compound, space group, method, estimated band gap [eV]
Au(SnO3)Cl, Pbam, ML-HSE06, 2.86
CdAu2O4, Fd-3m, ML-HSEsol, 2.57
EuAl2Si2O8, P-3, ML-HSE06, 2.81
MgNH, I4mm, ML-HSE06, 3.43
Rb4OI2, I-42d, ML-HSE06, 2.64
BaEu5Al3Si9ON20, P1, ML-HSE06, 1.33
CsTiON, Pca21, ML-HSEsol, 3.74
CdMg2P2, Pnma, ML-HSEsol, 1.71